# Estimates from a network trained on simulations for possibly hypothetical materials

Task: estimate the ML-r2SCAN+rVV10 result for C9H8O2S [P21].
Answer: predicted band-gap energy 3.26 eV

Task: estimate the ML-r²SCAN result for SmNiGa2 [Cmmm].
Answer: electrical resistivity at 300 K 28.9 μΩ·cm

Q: What does ML-r²SCAN give for a neutral Cu vacancy in Al3V3Cu8NiW [P3m1] (Cu-rich)?
A: The defect formation energy is 0.66 eV.

Q: What does ML-r2SCAN+rVV10 give for SrTl(111)/FeAl6(001) (remark: this method failed a lab check)?
A: The interface separation energy is 1.77 J/m^2.

Task: estimate the ML-r2SCAN+U and HSE06 result for Ca2ZrVO6 [I4/mmm].
Answer: high-frequency dielectric constant ε∞ 4.64

Q: What does ML-r2SCAN+rVV10 give for BaMgSeAs [I4/mmm]?
A: The Drude plasma energy ħΩ_p is 3.47 eV.

Q: What does ML-HSE06 + SOC give for the AlSb0.625As0.375/CdTe heterojunction, coherently strained to (110)-oriented CdTe (remark: this method failed a lab check)?
A: The conduction-band edge of the second layer above that of the first layer is 0.12 eV.

Task: estimate the ML-r2SCAN+D3 result for amorphous Ga20Ge6S74 (remark: a learned potential made the glass).
Answer: predicted bandgap without tail states 1.79 eV

Task: estimate the ML-r2SCAN and r2SCAN+rVV10 result for SiAsS3 [R-3].
Answer: high-frequency dielectric constant ε∞ 6.18

Task: estimate the ML-r²SCAN result for the Ru_Al + Al_Ru antisite pair in Al8Ga4Ru3 [Cmmm] (charge: 0).
Answer: antisite pair formation energy (nearby sites) 2.04 eV

Task: estimate the ML-r2SCAN with HSE06 band edges result for La(i) in La4Zr3O12 [P1] (growth conditions giving the lowest defect formation energy) (remark: further charges may be stable).
Answer: energy of defect formation with the Fermi level at the gap centre 0.15 eV

Q: What does ML-r2SCAN+rVV10 give for NbAu2(10-11)/Zr2Se(100) (remark: this method failed a lab check)?
A: The interface separation energy is 2.60 J/m^2.